Ni3TeO6 in R-3, #148 was studied in ML-r2SCAN+U, where its bulk modulus B equals 167 GPa.